amorphous P0.8Lu0.2O1.67N0.42 on GaN by ML-r²SCAN with hybrid band edges (remark: a learned potential made the glass; this method failed a lab check) => electron barrier 4.1 eV
1L WS2 channel with an amorphous La2Si2O7 dielectric by ML-r²SCAN with hybrid band edges (remark: a learned potential made the glass; this method failed a lab check) => electron barrier 3.0 eV
Si channel with an amorphous Al0.8Hf0.2O1.6 dielectric by ML-r²SCAN with hybrid band edges (remark: a learned potential made the glass; this method failed a lab check) => electron barrier 1.6 eV
amorphous Ti0.8Si0.2O2 on monolayer MoSe2 by ML-r²SCAN with hybrid band edges (remark: a learned potential made the glass; this method failed a lab check) => electron barrier 0.2 eV
GaN channel with an amorphous Ta0.6Sn0.4O2.3 dielectric by ML-r²SCAN with hybrid band edges (remark: a learned potential made the glass; this method failed a lab check) => electron barrier 0.6 eV
Ga2AsSb channel with an amorphous Ga2O3 dielectric by ML-r²SCAN with hybrid band edges (remark: a learned potential made the glass; this method failed a lab check) => electron barrier 0.2 eV
amorphous Nd0.7Sc0.3O1.5 on 4H-SiC by ML-r²SCAN with hybrid band edges (remark: a learned potential made the glass; this method failed a lab check; 4f levels left out) => electron barrier 0.0 eV
GaN channel with an amorphous Zn0.8Sn0.2O0.87N0.22 dielectric by ML-r²SCAN with hybrid band edges (remark: a learned potential made the glass; this method failed a lab check) => electron barrier -1.1 eV
GaN channel with an amorphous B0.7Ga0.3O1.5 dielectric by ML-r²SCAN with hybrid band edges (remark: a learned potential made the glass; this method failed a lab check) => electron barrier 3.0 eV
GaN channel with an amorphous Hf0.9Ca0.1O1.9 dielectric by ML-r²SCAN with hybrid band edges (remark: a learned potential made the glass; this method failed a lab check) => electron barrier 1.9 eV
4H-SiC channel with an amorphous Sm0.7Nb0.3O1.8 dielectric by ML-r²SCAN with hybrid band edges (remark: a learned potential made the glass; this method failed a lab check; 4f levels left out) => electron barrier -0.2 eV
SiGe channel with an amorphous Si0.9Ga0.1O1.67N0.19 dielectric by ML-r²SCAN with hybrid band edges (remark: a learned potential made the glass; this method failed a lab check) => electron barrier 3.0 eV
GaN channel with an amorphous Sr0.6Zr0.4O1.4 dielectric by ML-r²SCAN with hybrid band edges (remark: a learned potential made the glass; this method failed a lab check) => electron barrier 1.7 eV
4H-SiC channel with an amorphous Al0.6Zr0.4O1.03N0.44 dielectric by ML-r²SCAN with hybrid band edges (remark: a learned potential made the glass; this method failed a lab check) => electron barrier 0.3 eV
GaN channel with an amorphous Ta0.8Hf0.2O2.06N0.23 dielectric by ML-r²SCAN with hybrid band edges (remark: a learned potential made the glass; this method failed a lab check) => electron barrier 1.1 eV
1L WS2 channel with an amorphous Si0.7La0.3O1.13N0.48 dielectric by ML-r²SCAN with hybrid band edges (remark: a learned potential made the glass; this method failed a lab check) => electron barrier 2.4 eV
amorphous Zr0.9Sm0.1O1.95 on 4H-SiC by ML-r²SCAN with hybrid band edges (remark: a learned potential made the glass; this method failed a lab check; 4f levels left out) => electron barrier 0.3 eV
amorphous Sm0.8Ta0.2O1.7 on InAs by ML-r²SCAN with hybrid band edges (remark: a learned potential made the glass; this method failed a lab check; 4f levels left out) => electron barrier 3.2 eV
4H-SiC channel with an amorphous Ti0.9Zn0.1O1.9 dielectric by ML-r²SCAN with hybrid band edges (remark: a learned potential made the glass; this method failed a lab check) => electron barrier -0.4 eV
GaN channel with an amorphous Hf0.5Zr0.5O1.45N0.36 dielectric by ML-r²SCAN with hybrid band edges (remark: a learned potential made the glass; this method failed a lab check) => electron barrier 1.0 eV
amorphous Ge0.6Ca0.4O1.6 on GaN by ML-r²SCAN with hybrid band edges (remark: a learned potential made the glass; this method failed a lab check) => electron barrier 1.3 eV
amorphous La0.6Sc0.4O1.5 on GaN by ML-r²SCAN with hybrid band edges (remark: a learned potential made the glass; this method failed a lab check) => electron barrier 1.7 eV
4H-SiC channel with an amorphous P0.5Si0.5O1.37N0.59 dielectric by ML-r²SCAN with hybrid band edges (remark: a learned potential made the glass; this method failed a lab check) => electron barrier 3.5 eV
1L MoS2 channel with an amorphous Si0.9Hf0.1O2 dielectric by ML-r²SCAN with hybrid band edges (remark: a learned potential made the glass; this method failed a lab check) => electron barrier 3.1 eV
GaN channel with an amorphous P2O3 dielectric by ML-r²SCAN with hybrid band edges (remark: a learned potential made the glass; this method failed a lab check) => electron barrier 4.6 eV
amorphous Hf0.8Sc0.2O1.9 on 4H-SiC by ML-r²SCAN with hybrid band edges (remark: a learned potential made the glass; this method failed a lab check) => electron barrier 0.8 eV
1L MoS2 channel with an amorphous Lu2O3 dielectric by ML-r²SCAN with hybrid band edges (remark: a learned potential made the glass; this method failed a lab check) => electron barrier 3.2 eV
4H-SiC channel with an amorphous La0.5Si0.5O1.27N0.32 dielectric by ML-r²SCAN with hybrid band edges (remark: a learned potential made the glass; this method failed a lab check) => electron barrier 1.4 eV
4H-SiC channel with an amorphous Mg0.9Sm0.1O1.05 dielectric by ML-r²SCAN with hybrid band edges (remark: a learned potential made the glass; this method failed a lab check; 4f levels left out) => electron barrier -0.2 eV
amorphous Y0.7B0.3O1.09N0.27 on Si by ML-r²SCAN with hybrid band edges (remark: a learned potential made the glass; this method failed a lab check) => electron barrier 1.8 eV
1L WS2 channel with an amorphous BeSiO3 dielectric by ML-r²SCAN with hybrid band edges (remark: a learned potential made the glass; this method failed a lab check) => electron barrier 2.8 eV
amorphous Ta0.7Pr0.3O2.2 on monolayer WSe2 by ML-r²SCAN with hybrid band edges (remark: a learned potential made the glass; this method failed a lab check; 4f levels left out) => electron barrier 1.1 eV